# Approximate values from a learned model for materials that may not exist (not calculations)

1. orthorhombic CdYPbTe3 (Cmcm), 300 K: ML-DFT-r2SCAN phonon thermal conductivity of the isotopically pure crystal 0.6 W/mK
2. monoclinic Zn2Ca2As3 (C2/m), 300 K: ML-DFT-r2SCAN phonon thermal conductivity of the isotopically pure crystal 2.4 W/mK
3. trigonal Ga3SbP6N14 (P3m1), 300 K: ML-DFT-r2SCAN phonon thermal conductivity of the isotopically pure crystal 14 W/mK
4. Sr3GaN3 (P63/m), at 300 K: ML-DFT-r2SCAN phonon thermal conductivity of the isotopically pure crystal 5 W/mK
5. tetragonal Sr2TePbSeS (I-42m): ML-r²SCAN+rVV10 isotopically pure average lattice thermal conductivity at room temperature (r2SCAN, BTE) 1.5 W/mK
6. KTlCdCl6 (P312), at 300 K: ML-r²SCAN+rVV10 phonon thermal conductivity of the isotopically pure crystal 0.8 W/mK
7. NaRb2SbF6 (Fm-3m), at 300 K: ML-r²SCAN+U phonon thermal conductivity of the isotopically pure crystal 0.9 W/mK
8. tetragonal Ce2SrSe2F4 (I4/mmm): ML-DFT-r2SCAN isotopically pure average lattice thermal conductivity at room temperature (r2SCAN, BTE) 3.0 W/mK
9. triclinic GaSmPrS4 (P-1): ML-DFT-r2SCAN isotopically pure average lattice thermal conductivity at room temperature (r2SCAN, BTE) 1.7 W/mK
10. ZrSnO3 (R-3): ML-r²SCAN+rVV10 isotopically pure average lattice thermal conductivity at room temperature (r2SCAN, BTE) 10 W/mK
11. monoclinic HfMgLi2S4 (C2/m): ML-r²SCAN+rVV10 isotopically pure average lattice thermal conductivity at room temperature (r2SCAN, BTE) 3.1 W/mK
12. orthorhombic Zn2BaO4 (Cmmm), temperature: 300: ML-DFT-r2SCAN isotopically pure average lattice thermal conductivity at room temperature (r2SCAN, BTE) 4 W/mK
13. orthorhombic CdSiS3 (C2221), temperature: 300: ML-r²SCAN+rVV10 isotopically pure average lattice thermal conductivity at room temperature (r2SCAN, BTE) 3.2 W/mK
14. hexagonal SnNiGd3S7 (P63), 300 K: ML-DFT-r2SCAN phonon thermal conductivity of the isotopically pure crystal 1.0 W/mK
15. triclinic AlIn2As3 (P1), 300 K: ML-r²SCAN+rVV10 phonon thermal conductivity of the isotopically pure crystal 15 W/mK
16. tetragonal Pt5SeS4 (P42/m): ML-r²SCAN+rVV10 isotopically pure average lattice thermal conductivity at room temperature (r2SCAN, BTE) 43 W/mK
17. Ca6HfO8 (Fm-3m), at 300 K: ML-DFT-r2SCAN phonon thermal conductivity of the isotopically pure crystal 8 W/mK
18. K2ZrAs2Se6 (P-3), at 300 K: ML-r²SCAN+rVV10 phonon thermal conductivity of the isotopically pure crystal 0.7 W/mK
19. monoclinic Sc5BiTl2Te10 (Pm): ML-DFT-r2SCAN isotopically pure average lattice thermal conductivity at room temperature (r2SCAN, BTE) 0.5 W/mK
20. monoclinic AlK3O3 (C2/m), 300 K: ML-DFT-r2SCAN phonon thermal conductivity of the isotopically pure crystal 1.5 W/mK
21. Zn4SnO5 (Pca21): ML-DFT-r2SCAN isotopically pure average lattice thermal conductivity at room temperature (r2SCAN, BTE) 7 W/mK
22. ZnCdTe2O6 (P1), at 300 K: ML-r²SCAN+U phonon thermal conductivity of the isotopically pure crystal 1.4 W/mK
23. K2Ti4O9 (P-3c1), at 300 K: ML-DFT-r2SCAN phonon thermal conductivity of the isotopically pure crystal 2.8 W/mK
24. In3WO6Cl3 (P63/m), at 300 K: ML-DFT-r2SCAN phonon thermal conductivity of the isotopically pure crystal 2.4 W/mK